Ag2Mg(CO3)2 (C2/m, no. 12)
functional: ML-DFT (r2SCAN)
electron band mass: 0.60 m_e